# Estimates from a network trained on simulations for materials that may not exist (not calculations)

Calculations on Ag2MgSiO3S (space group Cm) with ML-r²SCAN yield an effective hole mass of 1.89 m₀.
With ML-r2SCAN+rVV10, we obtain for Tl2BiScTe4 (space group Ama2) an effective hole mass of 0.40 m₀.
Calculations on La2CF2 (space group P-3m1) with ML-r²SCAN yield an effective hole mass of 3.5 m₀.
Calculations on TlH2SI (space group Pmma) with ML-r2SCAN+rVV10 yield an effective hole mass of 0.77 m₀.
With ML-r2SCAN+U, we obtain for Mn3Cr2Sn3O12 (space group P1) an effective hole mass of 6.7 m₀.
Calculations on Na5CuO2S (space group P-43m) with ML-r²SCAN yield an effective hole mass of 10.4 m₀.
Calculations on Bi2Ga22O33 (space group P1) with ML-r2SCAN+U yield an effective hole mass of 9.3 m₀.
Calculations on Si9H14N4O4 (space group P21) with ML-r2SCAN+rVV10 yield an effective hole mass of 5.5 m₀.
With ML-r2SCAN+U+rVV10, we obtain for CoPdBr4 (space group P-1) an effective hole mass of 2.60 m₀.
Calculations on CuFeSb2O7 (space group P1) with ML-r2SCAN+U yield an effective hole mass of 11.8 m₀.
Calculations on Mo2SiO5 (space group P21/c) with ML-r²SCAN yield an effective hole mass of 7.4 m₀.
With ML-r2SCAN+rVV10, we obtain for NH4H2AsTe3 (space group P21) an effective hole mass of 0.66 m₀.
Calculations on B18H13N3 (space group P-1) with ML-r2SCAN+rVV10 yield an effective hole mass of 9.7 m₀.
With ML-r2SCAN+rVV10, we obtain for KNaCdCl4 (space group P21/m) an effective hole mass of 1.95 m₀.
Calculations on Li3Sr2NpS6 (space group C2/m) with ML-r2SCAN+rVV10 yield an effective hole mass of 5.6 m₀.
Calculations on Fe9O14 (space group I4cm) with ML-r2SCAN+U yield an effective hole mass of 4.1 m₀.
With ML-r2SCAN+rVV10, we obtain for ReAsO2F8 (space group C2) an effective hole mass of 28.2 m₀.
With ML-r2SCAN+rVV10, we obtain for CaZnTeSe (space group P3m1) an effective hole mass of 0.74 m₀.
With ML-r²SCAN, we obtain for Rh2BaPdO6 (space group P21/c) an effective hole mass of 3.9 m₀.
Calculations on Na7Y2Tl2In3I18 (space group Cm) with ML-r2SCAN+rVV10 yield an effective hole mass of 1.46 m₀.
Calculations on Cs3Sc6P6W8O45 (space group P21/c) with ML-r2SCAN+U yield an effective hole mass of 14.2 m₀.
Calculations on Na2SO3 (space group P21/c) with ML-r²SCAN yield an effective hole mass of 5.4 m₀.
With ML-r2SCAN+rVV10, we obtain for Ge12O3N14 (space group Cm) an effective hole mass of 2.96 m₀.
Calculations on Rb8Na4Bi3RhBr24 (space group C2/c) with ML-r2SCAN+rVV10 yield an effective hole mass of 9.6 m₀.
With ML-r2SCAN+rVV10, we obtain for Rb2Ag2ZrSe2S2 (space group C2) an effective hole mass of 0.95 m₀.
With ML-r2SCAN+U+rVV10, we obtain for CsK2CrInMoBr12 (space group P21/c) an effective hole mass of 7.5 m₀.
Calculations on K3AgPu2Se6 (space group C2/m) with ML-r²SCAN yield an effective hole mass of 2.53 m₀.
Calculations on GdZr2InAtCl11 (space group P21/c) with ML-r2SCAN+rVV10 yield an effective hole mass of 3.12 m₀.
Calculations on Ga7Ge6Te12As3S6 (space group P2/c) with ML-r²SCAN yield an effective hole mass of 0.67 m₀.
Calculations on Ca2AgO3 (space group P-1) with ML-r²SCAN yield an effective hole mass of 0.94 m₀.
With ML-HSE06 with spin-orbit coupling where it matters, averaged at 300 K, over all directions, we obtain for MgBr2 (space group I41/amd) an average effective mass of holes with the HSE06 hybrid functional of 1.68 m₀.
Calculations on Ba3Ca6MnSe8S2 (space group F-43m) with ML-r2SCAN+rVV10 yield an effective hole mass of 5.0 m₀.